Estimated by a model fitted to DFT

HfZrO4 in Pc, Br_O-N_O complex, an ordered alloy
functional: ML-predicted HSE06
binding energy (positive if they attract) (Br_O(+1) + N_O(+5) → Br_O–N_O(+6)): -0.13 eV

alpha-Al2O3 in R-3c, Te_O substitutional defect with the Mn_i defect as its nearest neighbour
functional: ML-predicted HSE06
charge-conserving binding energy for Te_O(+2) + Mn_i(+4) → Te_O–Mn_i(+6): -1.66 eV

quartz-type GeO2, vacant O site immediately neighbouring Ti substituting for Ge
functional: surrogate HSE06
binding energy (positive if they attract) (between neutral defects): -0.41 eV

zinc-blende CdTe in F-43m, Ca on Cd's site next to interstitial vanadium (V, which isn't a vacancy)
functional: estimated HSE06
binding energy Eb for EF at midgap (energy released on pairing): 0.18 eV

wurtzite ZnO, first-neighbour pair formed by the Li_Zn substitutional defect and the Cr interstitial
functional: ML-HSE06
charge-conserving binding energy for Li_Zn(-1) + Cr_i(+3) → Li_Zn–Cr_i(+2): 2.36 eV

monoclinic ZrO2 in P21/c, In substituting for Zr next to the S_O substitutional defect
functional: ML-predicted HSE06
neutral-state association energy: 1.62 eV

litharge-type SnO, first-neighbour pair formed by one Mn atom in an interstitial position and Re substituting for Sn
functional: ML-predicted HSE06
complex binding energy with E_F at the conduction band's bottom: 0.35 eV

wurtzite GaN, Nb in place of one Ga atom beside Cd replacing a Ga atom
functional: ML-predicted HSE06
binding energy, neutral complex from neutral partners: 2.92 eV

beta-SiC, nearest-neighbor pair of S at a C site and Cl replacing a C atom
functional: estimated HSE06
Fermi-level-dependent binding energy at the conduction band's bottom: 0 eV

ZB InP, C_i interstitial beside O substituting for P
functional: estimated HSE06
binding energy (positive if they attract) (between neutral defects): 1.6 eV

wurtzite AlN, Sc_Al-Si_N pair
functional: ML-predicted HSE06
defect-pair binding energy for Sc_Al(0) + Si_N(+1) → Sc_Al–Si_N(+1): 0.22 eV

2H-WS2, K replacing a W atom next to N on the S site
functional: ML-predicted HSE06
energy lowering upon pairing, K_W(-1) + N_S(-1) → K_W–N_S(-2): 0.42 eV

fluorite CeO2, fluorine replacing an oxygen atom next to a nickel interstitial
functional: estimated HSE06
E_B (neutral): 0.25 eV

diamond cubic Si in Fd-3m, nearest-neighbor pair of a Cl_i interstitial and a Pt_Si substitution
functional: surrogate HSE06
binding energy (positive if they attract) (Fermi level at the valence band's top): 0.52 eV

anatase TiO2 in I41/amd, Sc_Ti-Li_i pair
functional: ML-predicted HSE06
fixed-charge binding energy (q = 0): 0.09 eV

beta-Si3N4 in P63/m, C on Si's site next to interstitial vanadium (V, which isn't a vacancy)
functional: estimated HSE
pairing energy for C_Si (q = -2) + vanadiumᵢ (q = -1) → (C_Si-vanadiumᵢ) (q = -3) (energy cost of separating the pair): 3.54 eV

C in Fd-3m, 1NN complex of Ge substituting for C with O at an interstitial site
functional: surrogate HSE06
defect-pair binding energy for Ge_C(0) + O_i(0) → Ge_C–O_i(0): 0.03 eV

2H-WSe2, calcium atom occupying a tungsten site next to a carbon interstitial
functional: ML-predicted HSE06
complex binding energy with E_F at the valence band's top: 1.53 eV

polar orthorhombic HfO2, substitutional sulfur on the oxygen sublattice next to a fluorine atom at an interstitial site
functional: ML-predicted HSE06
association energy for S_O(+2) + F_i(-1) → S_O–F_i(+1): 1.55 eV

rhombohedral LaAlO3 in R-3c, complex of Be in place of one La atom and Hf substituting for Al
functional: ML-predicted HSE06
binding energy (Fermi level at the conduction band's bottom): 1.05 eV

α-quartz SiO2 in P3221, interstitial C atom in the first coordination shell of interstitial Cu
functional: ML-HSE06
binding energy for all-neutral constituents: 3.89 eV

bixbyite In2O3, one Y atom in place of a host In atom and a single Cd atom replacing In side by side
functional: ML-estimated HSE06
binding energy with pair and constituents neutral: 0.11 eV

SiGe, ordered as zinc blende (the real alloy is random), Mg_Si-Ru_Ge complex
functional: ML-predicted HSE06
reaction energy gain for Mg_Si(-2) + Ru_Ge(+2) → Mg_Si–Ru_Ge(0): 1.9 eV

zircon, ZrSiO4, nearest-neighbor pair of a nickel interstitial and interstitial cobalt
functional: surrogate HSE06
binding energy of the complex formed via Co_i(+1) + Ni_i(+1) → Co_i–Ni_i(+2): -0.07 eV